Estimates from a network trained on simulations for materials that may not exist (not simulated directly).

BaTl$_{2}$Te$_{2}$ [P$\bar{3}$m1] by ML-hybrid DFT (HSE06) => predicted E$_{g}$^dir (with SOC) 1.59 eV
CaYAgTe3 [P21/m] by ML-hybrid DFT (HSE06) => predicted E$_{g}$^dir (with SOC) 1.05 eV